* Zr in Ir at 550 K: ML-DFT (r2SCAN) grain boundary segregation free energy -0.78 eV
* (001) Ga3 Ge4 La2 Pd1 surface in P-4m2: ML-DFT (r2SCAN) E_vac − EF 4.36 eV
* tricadmium silicate (Cd3SiO5) in P42/mcm: ML-DFT (r2SCAN) predicted band-gap energy 1.35 eV
* Au1 Ni1 Y2 in P21/m: ML-DFT (r2SCAN) predicted band-gap energy 0.00 eV
* K1 Na2 O2 Pt1 in Pnnm: ML-DFT (r2SCAN) bulk elastic modulus 44.0 GPa
* La0.69Ta0.31O1.81 glass: ML-r2SCAN+rVV10 (remark: a learned potential made the glass) energy of formation -3.58 eV per atom
* As2 Ba1 Co1 Ru1 in P2/m: ML-DFT (r2SCAN) intraband plasma frequency 2.64 eV
* F6 Ge1 Mg1 Ni1 in P-31c: ML-r2SCAN+U (remark: without LO-TO splitting) ω_max(Γ) 505 1/cm
* melt-quenched amorphous 79.3SiO₂-14.9Y₂O₃-5.7MgO (mol%): an ML model of a learned potential density ρ 3.03 g/cm^3
* single-layer GeS in contact with Pb(100): ML-r2SCAN+rVV10 with HSE06 band edges (remark: this method failed a lab check) n-type barrier height 0.88 eV
* In0.75Al0.25As/AlAs on GaAs(110): ML-HSE06+SOC (remark: this method failed a lab check) barrier height for holes going from In0.75Al0.25As to AlAs 0.75 eV
* Ta3Zn2Ni3O12 in Cc: ML-r2SCAN+U effective mass of electrons 8.8 mₑ
* Si0.12Te0.88 glass: ML-hybrid DFT (HSE06) (remark: a learned potential made the glass) predicted Eg (without band tails) 1.30 eV
* amorphous Si0.6Hf0.4O2 gate dielectric on Ga2AsSb: ML-r2SCAN with hybrid band edges (remark: a learned potential made the glass; this method failed a lab check) ΔEc (Si0.6Hf0.4O2 relative to Ga2AsSb) 3.48 eV
* Ti0.04C0.87N0.04H0.05 glass (mass density 3.173 g cm⁻³): ML-r2SCAN+rVV10 (remark: a learned potential made the glass) elastic modulus 671 GPa
* (11-20) Co2 Cu1 In2 Ti1 surface in P-3m1: ML-RPBE H adsorption energy (RPBE) -0.52 eV
* (111) Co3 P1 surface in Pm-3m: ML-RPBE H adsorption energy (RPBE) -0.54 eV
* AlAs0.4375P0.5625/In0.25Al0.3125Ga0.4375As0.0625P0.9375 on GaAs(001): ML-HSE06+SOC (remark: this method failed a lab check) barrier height for holes going from AlAs0.4375P0.5625 to In0.25Al0.3125Ga0.4375As0.0625P0.9375 -0.20 eV
* Al0.4Ga0.35In0.25O1.5 glass: ML-r2SCAN+rVV10 (remark: a learned potential made the glass) elastic modulus 123 GPa
* Al15 P16 Ru1 in I-4m2: ML-r2SCAN+rVV10 predicted band-gap energy 0.42 eV
* PtIn6Ge2O9 in Fm-3m: ML-hybrid DFT (HSE06) E_form -1.48 eV per atom
* Si0.62Zn0.38O1.62 glass: ML-r2SCAN+rVV10 (remark: a learned potential made the glass) density ρ 3.14 g/cm^3
* K2 O3 in Fdd2: ML-DFT (r2SCAN) (remark: without LO-TO splitting) ω_max(Γ) 928 1/cm
* tetragonal BaCu2O2(100) covered by cubic MgAl2O4(111): ML-r2SCAN+rVV10 with HSE06 band edges barrier height for holes going from MgAl2O4 to BaCu2O2 -2.04 eV